| compound | space group | functional | formation energy [eV/atom] |
|---|---|---|---|
| HfScTiIr4Au7 | #8 | ML-r2SCAN | -0.49 |